Fm-3m NaBr(110) on Fd-3m Si(110) | ML-r2SCAN+rVV10 with HSE06 band edges | valence band offset Ev(NaBr) − Ev(Si): -3.28 eV
NbO2(100) on a SbI3(0001) substrate | ML-r2SCAN+rVV10 with HSE06 band edges | valence band offset Ev(NbO2) − Ev(SbI3): 1.09 eV
Bi2O2Se(103) on a CsS(101) substrate | ML-r2SCAN+rVV10 with HSE06 band edges | valence band offset Ev(Bi2O2Se) − Ev(CsS): 0.07 eV
CaS(100) on an As2Te3(100) substrate, coincidence cell 2 | ML-r2SCAN+rVV10 with HSE06 band edges | valence band offset Ev(CaS) − Ev(As2Te3): -0.65 eV